Values estimated by a neural network for possibly hypothetical materials (not calculations):

A missing O atom in BaSr$_{2}$GaO$_{4}$F (space group I4/mcm) was studied in ML-DFT-HSE06 (remark: further charges may be stable), where its ε(+/0) − E$_{v}$ equals 2.80 eV.
Within ML-r²SCAN+rVV10 with HSE06 band edges, the point defect V_F in Cs₂PtCl₃F (space group Amm2, orthorhombic) (remark: further charges may be stable) is found to have an ε(+/0) − E$_{v}$ of 1.20 eV.
Within ML-DD-RSH-CAM, a Sb substitutional on Sn in Pt$_{2}$SnS$_{6}$ (space group C2/m) (remark: further charges may be stable) is found to have an ε(+/0) − E$_{v}$ of 1.48 eV.
Within ML-r²SCAN with HSE06 band edges, F on O's site in AlTaO4 (space group Pbcn) (remark: further charges may be stable) is found to have an ε(+/0) − E$_{v}$ of 4.49 eV.
Within ML-DFT-HSE06, a missing Te atom in Pb$_{4}$Bi$_{2}$Te$_{7}$ (space group R-3m) (remark: further charges may be stable) is found to have an ε(+/0) − E$_{v}$ of 0.68 eV.
Mn on Rh's site in Sr3InRhO6 (space group R-3c) was studied in ML-r²SCAN with HSE06 band edges (remark: further charges may be stable), where its ε(+/0) − E$_{v}$ equals 1.45 eV.
F on the Li site in Li$_{2}$ScTl$_{3}$FeF$_{10}$ (space group F222) was studied in ML-r²SCAN with HSE06 band edges (remark: further charges may be stable), where its ε(+/0) − E$_{v}$ equals 1.05 eV.
Within ML-DD-RSH-CAM, an Al substitutional on Zn in Cu$_{2}$ZnSiS$_{4}$ (space group Pmn2$_{1}$) (remark: further charges may be stable) is found to have an ε(+/0) − E$_{v}$ of 2.91 eV.
Within ML-r²SCAN with HSE06 band edges, a Dy substitutional on Cu in CuInW$_{2}$O$_{8}$ (space group C2/c) (remark: further charges may be stable; 4f levels left out) is found to have an ε(+/0) − E$_{v}$ of 1.46 eV.
An Al substitutional on Be in BeCl$_{2}$ (space group Ibam) was studied in ML-DFT-HSE06 (remark: further charges may be stable), where its ε(+/0) − E$_{v}$ equals 4.98 eV.
Interstitial H in MoN2 (space group P63/mmc) was studied in ML-r²SCAN with HSE06 band edges (remark: further charges may be stable), where its ε(+/0) − E$_{v}$ equals 1.50 eV.
A missing N atom in C$_{8}$H$_{8}$N$_{2}$Se (space group P2$_{1}$/c) was studied in ML-DFT-HSE06 (remark: further charges may be stable), where its ε(+/0) − E$_{v}$ equals 0.50 eV.
As on the Te site in Mg$_{4}$Si$_{3}$As$_{6}$Te (space group R3) was studied in ML-DD-RSH-CAM (remark: further charges may be stable), where its ε(+/0) − E$_{v}$ equals 0.14 eV.
Within ML-r²SCAN+rVV10 with HSE06 band edges, a Si substitutional on Ga in HgGa$_{4}$As$_{4}$Se (space group R3m) (remark: further charges may be stable) is found to have an ε(+/0) − E$_{v}$ of 0.94 eV.
Within ML-DFT-HSE06, a Co substitutional on Cl in Na$_{6}$CdCl$_{8}$ (space group Fm-3m) (remark: further charges may be stable) is found to have an ε(+/0) − E$_{v}$ of 3.13 eV.
S on O's site in SiO2 (space group P3221) was studied in ML-PBE0 (remark: further charges may be stable), where its ε(+/0) − E$_{v}$ equals 1.89 eV.
Within ML-DFT-HSE06, a F substitutional on O in P$_{2}$Te$_{2}$O$_{9}$ (space group Cc) (remark: further charges may be stable) is found to have an ε(+/0) − E$_{v}$ of 3.81 eV.
Within ML-r²SCAN+rVV10 with HSE06 band edges, a missing H atom in H$_{2}$PdS$_{6}$ (space group C2/m) (remark: further charges may be stable) is found to have an ε(+/0) − E$_{v}$ of 0.40 eV.
Te on the Bi site in NaBi$_{15}$Te$_{16}$Se$_{7}$ (space group P2$_{1}$) was studied in ML-DFT-HSE06 (remark: further charges may be stable), where its ε(+/0) − E$_{v}$ equals 0.76 eV.
Y on the Ge site in Y$_{4}$GeO$_{8}$ (space group C2/m) was studied in ML-DD-RSH-CAM (remark: further charges may be stable), where its ε(+/0) − E$_{v}$ equals 1.21 eV.
Ag on the Fe site in AgFeSe$_{2}$ (space group I-42d) was studied in ML-r²SCAN with HSE06 band edges (remark: further charges may be stable), where its ε(+/0) − E$_{v}$ equals 0.31 eV.
Within ML-DFT-HSE06, an Ir substitutional on Ge in Ge$_{2}$O$_{5}$ (space group P2$_{1}$/m) (remark: further charges may be stable) is found to have an ε(+/0) − E$_{v}$ of 1.58 eV.
Within ML-DFT-HSE06, a Nb substitutional on Ti in Cu$_{2}$Ti$_{3}$Sb(PO$_{4}$)$_{6}$ (space group R3) (remark: further charges may be stable) is found to have an ε(+/0) − E$_{v}$ of 1.29 eV.
A Zn substitutional on Mg in Ba$_{3}$SrMg$_{2}$W$_{2}$O$_{12}$ (space group R3m) was studied in ML-r²SCAN with HSE06 band edges (remark: further charges may be stable), where its ε(+/0) − E$_{v}$ equals 0.80 eV.
Within ML-DD-RSH-CAM, an O substitutional on As in ordered Mg$_{0.25}$Hg$_{0.75}$As$_{4}$ (space group P-1) (remark: further charges may be stable) is found to have an ε(+/0) − E$_{v}$ of 0.37 eV.
A Fe substitutional on Mg in RbMgF$_{3}$ (space group P6$_{3}$/mmc) was studied in ML-DFT-HSE06 (remark: further charges may be stable), where its ε(+/0) − E$_{v}$ equals 4.28 eV.
A missing O atom in MgBeSO (space group F-43m) was studied in ML-DFT-HSE06 (remark: further charges may be stable), where its ε(+/0) − E$_{v}$ equals 2.41 eV.
A Mn substitutional on In in ordered In$_{0.5}$Ga$_{1.5}$O$_{3}$ (space group P-1) was studied in ML-r²SCAN with HSE06 band edges (remark: further charges may be stable), where its ε(+/0) − E$_{v}$ equals 1.90 eV.
A Ge substitutional on Se in TlDySe$_{2}$ (space group R-3m) was studied in ML-r²SCAN+rVV10 with HSE06 band edges (remark: further charges may be stable; 4f levels left out), where its ε(+/0) − E$_{v}$ equals 0.14 eV.
Within ML-r²SCAN with HSE06 band edges, As vacancy in Mg2SbAs3 (space group Cmc21) (remark: further charges may be stable) is found to have an ε(+/0) − E$_{v}$ of 0.68 eV.
F on O's site in Y2O2(O2) (space group C2/m) was studied in ML-r²SCAN with HSE06 band edges (remark: further charges may be stable), where its ε(+/0) − E$_{v}$ equals 1.80 eV.
H in an interstitial position in SrWO$_{4}$ (space group I4$_{1}$/a) was studied in ML-DD-RSH-CAM (remark: further charges may be stable), where its ε(+/0) − E$_{v}$ equals 5.31 eV.